Machine-learning estimates, not calculations

Formula; Theory; Remark; Work of separation [J/m²]
NbO(100)/KSmS2(10-14) interface; ML-estimated r2SCAN+rVV10; this method failed a lab check: work of separation; 1.62
Cmcm YSi(001) on Fdd2 Sr3As4(010); ML-estimated r2SCAN+rVV10; this method failed a lab check: work of separation; 1.03
Fe(100)/MgB2(10-11) interface; ML-estimated r2SCAN+rVV10; -; 3.98
Ca4Bi2O(001)/Ba3SiO5(001) interface; ML-estimated r2SCAN+rVV10; -; 0.72
ZrCoBi(100)/ZnTe(110) interface; ML-estimated r2SCAN+rVV10; -; 1.04
P213 CoSi(110) on Pm-3m VIr3(110); ML-estimated r2SCAN+rVV10; -; 4.67
Co2MnGa(110)/Hf5Si3(10-10) interface; ML-estimated r2SCAN+rVV10; -; 4.16
4H SiC(11-20) on C2/c Ta2O5(100); ML-estimated r2SCAN+rVV10; -; 2.34
R-3m As(0001) on Fd-3m Ag2MoO4(110); ML-estimated r2SCAN+rVV10; this method failed a lab check: work of separation; 0.63
PtSn(10-10)/BaAg5(11-21) interface; ML-estimated r2SCAN+rVV10; -; 1.56
P63/mmc MnBi(10-10) on Pm-3m Sc3InN(100); ML-estimated r2SCAN+rVV10; -; 1.52
BaMgF4(010)/KZnF3(110) interface; ML-estimated r2SCAN+rVV10; -; 0.69